Estimates for ideal, clean interfaces

formula, functional, remark, interfacial work of separation [J m-2]
I4/mcm Ni2B(110) on Cmc21 Cs2S3(110), ML-estimated r2SCAN+rVV10, this method failed a lab check: work of separation, 0.95